Machine-learning estimates, not calculations

The 1NN complex of a single Ge atom replacing Al with Ni at an interstitial site in α-Al2O3 was studied in ML-predicted HSE06 (remark: shallow levels aren't counted), where its +3/+2 level relative to the VBM equals 2.18 eV.
Within estimated HSE06, a nearest-neighbor pair of Sb replacing a Si atom and Pd replacing a Ge atom in zinc-blende SiGe (an ordered alloy) (remark: shallow levels aren't counted) is found to have a transition level for 0/-1 relative to the VBM of 0.65 eV.
Pd in place of one C atom next to Si replacing a C atom in 4H-SiC was studied in estimated HSE06 (remark: shallow levels aren't counted), where its position of the -1/-2 level above the VBM equals 2.92 eV.
Within surrogate HSE06, S substituting for O with the H interstitial as its nearest neighbour in anatase TiO2 (remark: shallow levels aren't counted) is found to have a thermodynamic +3/+1 level above the valence band of 2.11 eV.
N occupying one O site paired with the Si monovacancy at nearest-neighbour distance in quartz (SiO2) (space group P3221) was studied in ML-HSE06 (remark: shallow levels aren't counted), where its ε(-1/-3) − E_V equals 5.39 eV.
Within ML-predicted HSE06, interstitial O next to interstitial O in 2H-WSe2 (remark: shallow levels aren't counted) is found to have a E(0/-2) − E_VBM of 1.22 eV.
The In_Zr-F_i complex in monoclinic ZrO2 was studied in estimated HSE06 (remark: shallow levels aren't counted), where its location of ε(0/-2) above the valence band edge equals 1.69 eV.
A nearest-neighbor pair of Si in place of one C atom and Ga substituting for C in diamond was studied in surrogate HSE06 (remark: shallow levels aren't counted), where its transition level above valence band (0/-1) equals 2.72 eV.